## orthorhombic NdTaN2 (space group Pnma, orthorhombic)
ML-r²SCAN results
bulk modulus B_0: 217 GPa